ML-r2SCAN meta-GGA predicts that a neutral missing Zr atom (V_Zr) in tetragonal LaZrGe (space group I41md, No. 109) (Zr-rich growth conditions) has a unrelaxed formation energy of 1.67 eV.
ML-r2SCAN meta-GGA predicts that a neutral missing Ti atom (V_Ti) in rhombohedral Ti2ScN (space group R3m, No. 160) (Ti-rich growth conditions) has a unrelaxed formation energy of 3.36 eV.
ML-r2SCAN meta-GGA predicts that a neutral missing Te atom (V_Te) in tetragonal Te2NbRh9 (space group P4/mmm, No. 123) (Te-rich growth conditions) has a unrelaxed formation energy of 2.47 eV.
ML-r2SCAN meta-GGA predicts that a neutral missing Ca atom (V_Ca) in cubic CaCo3Ru4O12 (space group Im-3, No. 204) (Ca-rich growth conditions) has a unrelaxed formation energy of 6.8 eV.
ML-r2SCAN+rVV10 gives a neutral missing P atom (V_P) in rhombohedral HgInPS (space group R3m, No. 160) (P-rich growth conditions) a unrelaxed formation energy of 3.07 eV.
ML-r2SCAN+rVV10 gives a neutral missing C atom (V_C) in rhombohedral Lu2C (space group R-3m, No. 166) (C-rich growth conditions) a unrelaxed formation energy of 2.25 eV.
ML-r2SCAN meta-GGA gives a neutral missing O atom (V_O) in orthorhombic LaScHf2O7 (space group Imma, No. 74) (O-rich growth conditions) a unrelaxed formation energy of 6.9 eV.
ML-r2SCAN meta-GGA predicts that a neutral missing Ba atom (V_Ba) in cubic Ba2Ru2O7 (space group Fd-3m, No. 227) (Ba-rich growth conditions) has a unrelaxed formation energy of 9.2 eV.